ML estimates for possibly hypothetical materials (not simulated directly).

## Mn2Pd5Ga (Pbam)
ML-PBEsol results
electron-phonon resistivity at 300 K: 10.4 μΩ cm

## amorphous HfO$_{2}$–W$_{3}$N interface
ML-r2SCAN results
remark: a learned potential made the glass; this method failed a lab check
effective metal work function: 3.92 eV

## Y$_{2}$Zr$_{4}$Au$_{3}$S$_{12}$ (#215)
ML-r2SCAN results
E$_{f}$: -1.51 eV atom⁻¹

## tetragonal ScPO$_{4}$(100) grown on rhombohedral Ca$_{2}$PI(10-14)
ML-r2SCAN+rVV10 with HSE06 band edges results
VBM of ScPO$_{4}$ relative to Ca$_{2}$PI: -4.09 eV

## Cu$_{2}$NiO$_{3}$ (#5), (0 0 1) facet, from the bulk band edges
ML-r2SCAN+U results
ionization energy: 4.48 eV

## ZrRh3 on GaAs(001)
ML-r2SCAN with HSE06 band edges results
remark: this method failed a lab check
n-type barrier height: 0.57 eV

## Ba$_{3}$Zn$_{4}$F$_{16}$ (#191)
ML-r2SCAN results
predicted band gap E$_{g}$: 0.00 eV

## LuNbO4 (R3m)
ML-r2SCAN results
compression modulus: 165 GPa

## hexagonal Nb$_{3}$Te$_{4}$(11-20)/tetragonal Bi$_{2}$O$_{2}$Se(101) stack
ML-r2SCAN+rVV10 with HSE06 band edges results
remark: this method failed a lab check
n-type barrier height: -0.28 eV

## Ti$_{24}$Zn$_{15}$Co$_{4}$Pt$_{5}$ (#12)
ML-r2SCAN results
E$_{f}$: -0.42 eV atom⁻¹

## amorphous Si81Ta10Sr9 oxynitride with 46% N
ML-r2SCAN with HSE06's shift results
remark: a learned potential made the glass; this method failed a lab check
predicted optical band gap E$_{g}$ from the Tauc plot: 3.95 eV

## AsO$_{2}$ (#61)
ML-r2SCAN+U results
compression modulus: 51.1 GPa

## SbTa$_{5}$Ni$_{2}$ (#38)
ML-r2SCAN results
predicted band gap E$_{g}$: 0.00 eV

## amorphous Y$_{0.8}$Mg$_{0.2}$O$_{1.4}$ on AlGaAs$_{2}$
ML-r2SCAN with hybrid band edges results
remark: a learned potential made the glass; this method failed a lab check
electron barrier height: 1.12 eV

## amorphous W–Pb–O (19.3 at.% W, 11.3 at.% Pb and 69.3 at.% O)
ML-r2SCAN+rVV10 results
remark: a learned potential made the glass
energy of formation from the elements: -2.15 eV atom⁻¹

## Ge$_{3}$SSe$_{2}$ (#164)
ML-r2SCAN+rVV10 results
compression modulus: 44.9 GPa

## K$_{12}$CaFe$_{3}$(HPO$_{4}$)$_{4}$(PO$_{4}$)$_{4}$ (#2)
ML-r2SCAN+U results
compression modulus: 53 GPa

## Pt(001) on SrVO3(110) (cubic perovskite structure)
ML-r2SCAN+rVV10 results
remark: this method failed a lab check
work of separation: 1.41 J m-2

## Li$_{2}$BiAsSe$_{2}$S$_{5}$ (#1)
ML-r2SCAN+rVV10 results
E$_{f}$: -0.60 eV atom⁻¹

## Co on GaN(0001)
ML-r2SCAN results
interfacial energy: 2.78 J m-2

## Ba$_{2}$Mg$_{2}$Sb$_{3}$ (#12)
ML-HSE06 results
predicted band gap E$_{g}$: 0.72 eV

## Zr$_{2}$Se$_{2}$S (#71)
ML-r2SCAN results
compression modulus: 77 GPa

## Im-3m Mo(111) on Fm-3m SrTe(100)
ML-r2SCAN+rVV10 results
remark: this method failed a lab check
work of separation: 1.37 J m-2

## Ru (#194), dilute limit of Te doping
ML-r2SCAN results
solution energy E$_{sol}$ (elemental solute reference): 1.91 eV